Estimated by a model fitted to DFT

* 4H-SiC, Cr_Si-V_Si pair: estimated HSE06 (remark: shallow levels aren't counted) thermodynamic charge transition level (-3/-4) from the valence band 3.04 eV
* ZrSiO4 in I41/amd, Ca_Zr-Sr_Si complex: ML-estimated HSE06 (remark: shallow levels aren't counted) transition level above valence band (0/-1) 1.52 eV
* 2H-AlN, Si on N's site next to a vacancy of Al: surrogate HSE06 (remark: shallow levels aren't counted) thermodynamic charge transition level (-1/-2) from the valence band 3.6 eV
* Hf0.5Zr0.5O2 in hafnia's polar orthorhombic form, with Hf and Zr in alternate (001) planes, complex of the K interstitial and Br substituting for O at nearest-neighbour separation: estimated HSE06 (remark: shallow levels aren't counted) energy of the +2/0 transition above the valence band top 4.8 eV
* hafnon, HfSiO4, O on the Si sublattice and a single Ag atom replacing Si on neighbouring sites: estimated HSE06 (remark: shallow levels aren't counted) ε(+1/0) − E_V 1.4 eV
* rhombohedral LaAlO3 in R-3c, La-on-O substitution immediately neighbouring the W_Al substitutional defect: surrogate HSE06 (remark: shallow levels aren't counted) transition level above valence band (+8/+6) 1.89 eV
* beta-Si3N4 in P63/m, first-neighbour pair formed by the Sr_Si substitutional defect and Ge occupying one Si site: ML-estimated HSE06 (remark: shallow levels aren't counted) thermodynamic +1/0 level above the valence band 0.6 eV
* tungstenite (WS2) in P63/mmc, substitutional Zn on the W site as a nearest neighbour of the Fe interstitial: ML-predicted HSE06 (remark: shallow levels aren't counted) transition level above valence band (-1/-2) 1.4 eV
* alpha-quartz SiO2, Hf substituting for Si immediately neighbouring S on the O sublattice: estimated HSE06 (remark: shallow levels aren't counted) thermodynamic charge transition level (+3/+2) from the valence band 0.47 eV
* polar orthorhombic HfO2 in Pca21, Fe on Hf's site next to interstitial H: ML-predicted HSE06 (remark: shallow levels aren't counted) thermodynamic +2/+1 level above the valence band 0.61 eV
* InGaZnO4 in P2/m, germanium at a zinc site paired with zinc on the oxygen site, an ordered alloy: ML-predicted HSE06 (remark: shallow levels aren't counted) transition level above valence band (+6/+4) 0.73 eV
* bixbyite In2O3, complex of As in place of one O atom and Ca in place of one In atom: estimated HSE06 (remark: shallow levels aren't counted) 0/-1 level, VBM-referenced 2.52 eV
* alpha-quartz GeO2 in P3121, sulfur substituting for oxygen beside hafnium in place of one germanium atom: estimated HSE06 (remark: shallow levels aren't counted) position of the +3/+2 level above the VBM 0.73 eV
* α-Al2O3, N in place of one O atom paired with Te at an O site: estimated HSE06 (remark: shallow levels aren't counted) transition level above valence band (+1/0) 2.97 eV
* cubic Sc2O3, Ga replacing an O atom next to interstitial Cl: ML-estimated HSE06 (remark: shallow levels aren't counted) thermodynamic -2/-3 level above the valence band 5.1 eV
* monoclinic ZrO2 in P21/c, Ga on Zr's site next to interstitial Co: ML-estimated HSE06 (remark: shallow levels aren't counted) ε(-1/-2) above the valence band maximum 4.84 eV
* zinc-blende GaP, Be on Ga's site next to Ta on Ga's site: estimated HSE06 (remark: shallow levels aren't counted) position of the 0/-1 level above the VBM 1.62 eV
* bulk 2H-WSe2, complex of a molybdenum atom occupying a tungsten site and a beryllium interstitial: ML-HSE06 (remark: shallow levels aren't counted) +1/0 thermodynamic level (from VBM) 1.19 eV
* zincite (ZnO), interstitial vanadium atom paired with an interstitial beryllium atom: ML-estimated HSE06 (remark: shallow levels aren't counted) (+/2+) thermodynamic transition level above the valence band edge 2.2 eV
* zinc-blende GaSb, Sc on the Ga sublattice in the first coordination shell of the H interstitial: ML-predicted HSE06 (remark: shallow levels aren't counted) location of ε(+1/-1) above the valence band edge 0.47 eV
* A-type La2O3, Cl_O-N_i pair: ML-estimated HSE06 (remark: shallow levels aren't counted) transition level for +2/0 relative to the VBM 2.43 eV
* ceria (CeO2), 1NN complex of P at a site normally held by O with substitutional Zn on the Ce site: estimated HSE06 (remark: shallow levels aren't counted) transition level above valence band (+1/-1) 2.45 eV
* zinc-blende SiGe, N on Si's site next to interstitial Fe, an ordered alloy: ML-estimated HSE06 (remark: shallow levels aren't counted) ε(0/-1) referenced to the valence band edge 0.82 eV
* diamond, interstitial Li beside Mo in place of one C atom: surrogate HSE06 (remark: shallow levels aren't counted) ε(0/-1) − E_V 4.64 eV